Surrogate-model predictions for real and hypothetical materials

amorphous SiO₂/HfO₂ with a mixed-oxide dipole layer (75% Pa, 25% In)
functional: ML-r2SCAN
remark: a learned potential made the glass; this method failed a lab check; the HfO2 is largely crystalline
ΔVt: -0.175 V

amorphous SiO₂/HfO₂ with a mixed-oxide dipole layer (75% Ra, 25% Ge)
functional: ML-r2SCAN
remark: a learned potential made the glass; this method failed a lab check; the HfO2 is largely crystalline
ΔVt: -1.008 V

amorphous SiO₂/HfO₂ with a mixed-oxide dipole layer (75% Nb, 25% P)
functional: ML-r2SCAN
remark: a learned potential made the glass; this method failed a lab check; the HfO2 is largely crystalline
ΔVt: -0.325 V

amorphous SiO₂/HfO₂ with a mixed-oxide dipole layer (75% Ra, 25% Ac)
functional: ML-r2SCAN
remark: a learned potential made the glass; this method failed a lab check; the HfO2 is largely crystalline
ΔVt: -0.995 V

amorphous SiO₂/HfO₂ with a mixed-oxide dipole layer (50% In, 50% Mo)
functional: ML-r2SCAN
remark: a learned potential made the glass; this method failed a lab check; the HfO2 is largely crystalline
ΔVt: -0.205 V

amorphous SiO₂/HfO₂ with a mixed-oxide dipole layer (50% Mg, 50% Y)
functional: ML-r2SCAN
remark: a learned potential made the glass; this method failed a lab check; the HfO2 is largely crystalline
ΔVt: -0.371 V

amorphous SiO2/HfO2 with an oxide layer of 75% P and 25% Ho
functional: ML-r2SCAN
remark: a learned potential made the glass; this method failed a lab check; the HfO2 is largely crystalline
ΔVt: -0.399 V

amorphous SiO2/HfO2 with an oxide layer of 75% Te and 25% Ba
functional: ML-r2SCAN
remark: a learned potential made the glass; this method failed a lab check; the HfO2 is largely crystalline
ΔVt: -0.987 V

amorphous SiO₂/HfO₂ with a mixed-oxide dipole layer (75% B, 25% Hg)
functional: ML-r2SCAN
remark: a learned potential made the glass; this method failed a lab check; the HfO2 is largely crystalline
ΔVt: -0.569 V

amorphous SiO2/HfO2 with an oxide layer of 50% C and 50% V
functional: ML-r2SCAN
remark: a learned potential made the glass; this method failed a lab check; the HfO2 is largely crystalline
ΔVt: -0.357 V

amorphous SiO2/HfO2 with an oxide layer of 75% Nd and 25% Ag
functional: ML-r2SCAN
remark: a learned potential made the glass; this method failed a lab check; the HfO2 is largely crystalline
ΔVt: -0.780 V

amorphous SiO₂/HfO₂ with a mixed-oxide dipole layer (50% Al, 50% Pr)
functional: ML-r2SCAN
remark: a learned potential made the glass; this method failed a lab check; the HfO2 is largely crystalline
ΔVt: -0.328 V

amorphous SiO₂/HfO₂ with a mixed-oxide dipole layer (50% Ga, 50% Hg)
functional: ML-r2SCAN
remark: a learned potential made the glass; this method failed a lab check; the HfO2 is largely crystalline
ΔVt: -0.460 V

amorphous SiO₂/HfO₂ with a mixed-oxide dipole layer (75% Ti, 25% Nd)
functional: ML-r2SCAN
remark: a learned potential made the glass; this method failed a lab check; the HfO2 is largely crystalline
ΔVt: -0.186 V

amorphous SiO2/HfO2 with an oxide layer of 75% Sr and 25% Ag
functional: ML-r2SCAN
remark: a learned potential made the glass; this method failed a lab check; the HfO2 is largely crystalline
ΔVt: -1.247 V

amorphous SiO₂/HfO₂ with a mixed-oxide dipole layer (75% Ge, 25% Dy)
functional: ML-r2SCAN
remark: a learned potential made the glass; this method failed a lab check; the HfO2 is largely crystalline
ΔVt: -0.130 V